The numbers that follow are not calculations or measurements: all are machine-learned estimates of what the specified method would give. Some random noise has been added.

Our estimated r²SCAN estimate of the work of separation (relaxed separated slabs minus the joined interface, per unit area, with the impurity on its preferred side) for the Bi (0001)/Ti₂N (101) (anti-rutile structure) stack with 3/4 ML of Cl between the layers (remark: not checked against measurements) is 0.0 J/m2.
For the Al₃Sc (111)/B-terminated HfB₂ (0001) (aluminium diboride structure) interface with 4.5 atoms of O per square nanometre (remark: this method has passed no lab check, and failed one on pairs that react), the work of separation at the estimated r2SCAN+rVV10 level of theory is 2.6 J/m2.
Estimated overall binding energy for the vacancy-dopant cluster InTeV in Si (remark: all defects neutral) (estimated HSE06): 4.8 eV.
The estimated HSE06 value of the interstitial-to-cluster binding energy for a single Hf interstitial attached to the AsV complex in diamond-cubic Ge (Fd-3m, cubic) (remark: all defects neutral) is 3.0 eV.
In estimated r2SCAN+rVV10, the work of separation (relaxed, with the impurity staying on whichever surface gives the lower energy) associated with the Os (0001)/Al₂O₃ (0001) (corundum structure) interface with B at 2.6 atoms per nm² (remark: this method failed a lab check: a work of adhesion's change between two substrates) is 1.9 J/m2.
Within estimated HSE06, the binding energy for neutral defects (positive = bound) for Zn on Ga's site next to interstitial Ti in wurtzite GaN (P63mc) comes to 4.2 eV.
Note on the silver-nickel pair (Ag_i–Ni_i) in Ge: binding energy of the complex (positive = bound) for neutral pair from neutral constituents with estimated HSE06 is 0.40 eV.
Q: What is the estimated r²SCAN work of separation after relaxation for W (110) on MoSi₂ (101) (molybdenum disilicide structure) with 13.6 O atoms per square nanometre where the two meet (remark: not checked against measurements)? A: 1.1 J/m2.
Note on the Naᵢ-Bi_O complex in anatase TiO₂ (I4₁/amd): E_bind for neutral defects (isolated defects minus complex) with estimated HSE06 is about 1.45 eV.
The predicted separation energy per unit area (after relaxation, impurity kept on the side that minimizes the energy) for the Pt (111)/Ni₂B (101) (CuAl2 structure) boundary decorated with an amount of B equivalent to 0.57 ML (remark: not checked against measurements), using estimated r²SCAN, is 3.5 J/m2.
Estimated r²SCAN | Ir (001) on RuO₂ (110) (rutile structure) with Zr at 7.7 atoms per nm² trapped beneath the film (remark: not checked against measurements) | work of separation (relaxed separated slabs minus the joined interface, per unit area, with the impurity on its preferred side) | about 3.51 J/m2
The estimated HSE06 prediction for the capture energy (drop in energy on adding one neutral interstitial to the neutral cluster) of an interstitial Na atom added to the vacancy-centred Al4V cluster in diamond cubic Si (Fd-3m) is about 1.3 eV.
In the estimated r²SCAN description of the In-on-Si substitution where HfN meets Si (110) (remark: an idealized interface), the dopant segregation energy is -1.1 eV.
This section concerns a Ca–Pd defect pair (Ca$_\text{Ge}$–Pd$_\text{i}$) in diamond-cubic Ge (Fd$\bar{3}$m), whose binding energy E$_b$ for neutral defects (isolated defects minus complex) in estimated HSE06 is 1.68 eV.
Going by estimated HSE06, the binding energy E$_b$ (neutral defects, positive = bound) for an interstitial Cl atom paired with a substitutional As atom in germanium should be 0.79 eV.
Using estimated HSE06, we find that the binding energy E_b (neutral pair from neutral constituents, isolated defects minus complex) for the P_S-La_Zn complex in cubic zinc monosulfide is 3.1 eV.
The short answer is that the estimated r²SCAN relaxed interfacial work of separation for the Cu (001)/Mo₂C (111) (ζ-Fe2N structure) stack with O at a coverage of 0.38 ML between the layers (remark: not checked against measurements) is 1.25 J/m2.
The estimated r²SCAN result for the segregation energy per atom (most stable interface position minus a position inside the semiconductor) of a single C atom replacing Ge placed at the LaGa₂ (relaxed from COD 8101139)-on-Ge (100) interface (remark: an idealized interface) is -0.5 eV.
